Estimated by a model fitted to DFT

surrogate r2SCAN+rVV10 run on film of VTc (111) [Pm-3m] on YZn (110) [Pm-3m] finished: work of separation = 3.6 J/m²
surrogate r2SCAN+rVV10 run on I4/mmm In(110) on P4/nmm PbClF(001) (remark: this method failed a lab check: work of separation) finished: work of separation = 0.3 J/m²
surrogate r2SCAN+rVV10 run on film of V₆Si₅ (010) [Ibam] on CaMgC₂O₆ (10-14) [R-3] (remark: this method failed a lab check: work of separation) finished: work of separation = 1.1 J/m²
surrogate r2SCAN+rVV10 run on film of Ir₄Si₅ (001) [P2₁/m] on PtCoO₂ (0001) [R-3m] finished: work of separation = 5.7 J/m²
surrogate r2SCAN+rVV10 run on film of Au (111) [Fm-3m] on PdAs₂ (111) [Pa-3] finished: work of separation = 1.9 J/m²
surrogate r2SCAN+rVV10 run on Fddd RuGa2(010) on P42/mnm TiO2(100) finished: work of separation = 0.8 J/m²
surrogate r2SCAN+rVV10 run on film of YSe (100) [Fm-3m] on ScAl₃ (111) [Pm-3m] finished: work of separation = 1.4 J/m²
surrogate r2SCAN+rVV10 run on Si-terminated W5Si3-type Mo₅Si₃ (110)–Sc (0001) interface (remark: this method has passed no lab check, and failed one on pairs that react) finished: work of separation = 3.6 J/m²
surrogate r2SCAN+rVV10 run on film of SrTl (111) [Pm-3m] on YbSi₂ (10-11) [P6/mmm] finished: work of separation = 1.2 J/m²
surrogate r2SCAN+rVV10 run on Cmcm ZrGe2(021) on R-3m PtCoO2(0001) finished: work of separation = 4.8 J/m²
surrogate r2SCAN+rVV10 run on film of Ni₃Sn₄ (100) [C2/m] on HfO₂ (100) [Pca2₁] (remark: this method failed a lab check: work of separation) finished: work of separation = 1.3 J/m²
surrogate r2SCAN+rVV10 run on film of Cu₃Al (021) [Pmmn] on Nb₆C₅ (110) [C2/m] finished: work of separation = 3.1 J/m²
surrogate r2SCAN+rVV10 run on film of Ni₂In₃ (10-10) [P-3m1] on NbRh₃ (100) [Pm-3m] finished: work of separation = 3.8 J/m²
surrogate r2SCAN+rVV10 run on film of Ni (100) [Fm-3m] on LaCuO₂ (01-12) [R-3m] (remark: this method failed a lab check: work of separation) finished: work of separation = 1.6 J/m²
surrogate r2SCAN+rVV10 run on film of Sb₂Te (0001) [P-3m1] on LaSeF (0001) [P6₃/mmc] (remark: this method failed a lab check: work of separation) finished: work of separation = 0.4 J/m²
surrogate r2SCAN+rVV10 run on film of Hf₅Te₄ (110) [I4/m] on LiZn (100) [Fd-3m] finished: work of separation = 1 J/m²
surrogate r2SCAN+rVV10 run on film of ScAlO₃ (100) [Pnma] on LiTa₃O₈ (110) [C2/c] finished: work of separation = 1.7 J/m²
surrogate r2SCAN+rVV10 run on film of TiAl (110) [P4/mmm] on TaO₂ (100) [P4₂/mnm] finished: work of separation = 2.2 J/m²
surrogate r2SCAN+rVV10 run on film of Sr₂NBr (10-14) [R-3m] on SnSe (100) [Pnma] finished: work of separation = 0.6 J/m²
surrogate r2SCAN+rVV10 run on anti-CdI2-type Nb₂C (01−11)–TiAl (101) interface (remark: this method has passed no lab check, and failed one on pairs that react) finished: work of separation = 3.8 J/m²
surrogate r2SCAN+rVV10 run on film of YSi₂ (001) [I4₁/amd] on Ca₃PN (110) [Pm-3m] (remark: this method failed a lab check: work of separation) finished: work of separation = 1 J/m²
surrogate r2SCAN+rVV10 run on film of NdCd (100) [Pm-3m] on LaRh₂ (111) [Fd-3m] finished: work of separation = 2.9 J/m²
surrogate r2SCAN+rVV10 run on film of PbTe (100) [Fm-3m] on CuPN₂ (101) [I-42d] finished: work of separation = 1.6 J/m²
surrogate r2SCAN+rVV10 run on film of CuGaSe₂ (101) [I-42d] on Sr₂NI (0001) [R-3m] finished: work of separation = 0.3 J/m²